{"formula": "Ga₃AsS₃", "sg": "P2₁", "xc": "ML-r2SCAN and PBEsol+U", "static permittivity": 10.4}
{"formula": "(1 -1 0) SnMo₃Te₄ surface", "sg": "P-1", "xc": "an ML model of the study of adsorption in HSE06 (starting from r2SCAN's structures)", "adsorption energy of H by HSE06 [eV]": 0.18}
{"formula": "(20-21) YPd₂Ga surface", "sg": "P6₃/mmc", "xc": "ML-r2SCAN meta-GGA", "surface energy [J/m²]": 1.35}
{"formula": "a-Si₂₂Te₆₈Se₁₀ (at.%)", "xc": "ML-r2SCAN+rVV10", "remark": "a learned potential made the glass", "Young's modulus [GPa]": 15.8}
{"formula": "Mg₄Pt₄GeSb₃", "sg": "P-43m", "xc": "ML-r2SCAN+rVV10", "energy of formation [eV per atom]": -0.74}
{"formula": "Ba2Ca2As2S", "sg": "I4/mmm", "case": "(110) surface, from the bulk band edges", "xc": "ML-HSE06 hybrid DFT", "ionization potential [eV]": 2.86}
{"formula": "VMg₄In₅", "sg": "P-1", "xc": "ML-r2SCAN meta-GGA", "estimated band gap [eV]": 0.00}
{"formula": "film of Re(0001) on BeO(11−20)", "xc": "ML-r2SCAN+rVV10 with HSE06 band edges", "electron barrier [eV]": 5.18}